Approximate values from a learned model for real and hypothetical materials (not calculations):

We ran ML-r2SCAN on Bi2MnGeO6 (Pbcn) and found that its ωLO,max at Γ is 792 cm⁻¹.
When Ba2Sr2MgMnF12 (Pc) is calculated with ML-r²SCAN+U, the ωLO,max at Γ is 497 cm⁻¹.
When Mg3MnSe2S2 (C2/m) is calculated with ML-r2SCAN, the ωLO,max at Γ is 353 cm⁻¹.
When Sr2HfSe4 (P21/m) is calculated with ML-r²SCAN+rVV10, the ωLO,max at Γ is 276 cm⁻¹.
When AgCuZnSiSe4 (I-4) is calculated with ML-r2SCAN, the ωLO,max at Γ is 413 cm⁻¹.
We ran ML-r²SCAN+U on KGa3(SO4)2(OH)6 (R-3m) and found that its ωLO,max at Γ is 3778 cm⁻¹.
When LiInV2O7 (P21) is calculated with ML-r2SCAN, the ωLO,max at Γ is 1031 cm⁻¹.
We ran ML-r2SCAN on Na14Ho13F53 (P1) and found that its ωLO,max at Γ is 519 cm⁻¹.
When PrMgPO (R-3m) is calculated with ML-r2SCAN, the ωLO,max at Γ is 541 cm⁻¹.
When SrC2La2O8 (Pnma) is calculated with ML-r2SCAN, the ωLO,max at Γ is 1493 cm⁻¹.
When Na3TaO4 (Pmn21) is calculated with ML-r2SCAN, the ωLO,max at Γ is 843 cm⁻¹.
When Rb2CN2 (C2/m) is calculated with ML-r2SCAN, the ωLO,max at Γ is 2071 cm⁻¹.
We ran ML-r²SCAN+rVV10 on Cd2PoS (I-42d) and found that its ωLO,max at Γ is 276 cm⁻¹.
We ran ML-r²SCAN+U on AlIn2GaTe3O3 (Pnma) and found that its ωLO,max at Γ is 847 cm⁻¹.
When Y2HfS5 (Pnma) is calculated with ML-r2SCAN, the ωLO,max at Γ is 369 cm⁻¹.
We ran ML-r2SCAN on ScAuO3 (P21/m) and found that its ωLO,max at Γ is 748 cm⁻¹.
We ran ML-r2SCAN on Cs2Al2Si3O10 (Fdd2) and found that its ωLO,max at Γ is 1136 cm⁻¹.
When Gd3FeO6 (Cmc21) is calculated with ML-r2SCAN, the ωLO,max at Γ is 651 cm⁻¹.
We ran ML-r²SCAN+rVV10 on TaOF3 (Aem2) and found that its ωLO,max at Γ is 973 cm⁻¹.
We ran ML-r²SCAN+rVV10 on ErAgGeS2O2 (P-1) and found that its ωLO,max at Γ is 779 cm⁻¹.
When ordered As2Te1.5Se1.5 (Cm) is calculated with ML-r²SCAN+rVV10, the ωLO,max at Γ is 233 cm⁻¹.
We ran ML-r2SCAN on Na2FeSe2 (P21212) and found that its ωLO,max at Γ is 262 cm⁻¹.
We ran ML-r2SCAN on TiZnGa4Pb2O11 (P-1) and found that its ωLO,max at Γ is 820 cm⁻¹.
We ran ML-r2SCAN on Ba4PdMn2O10 (Cmce) and found that its ωLO,max at Γ is 734 cm⁻¹.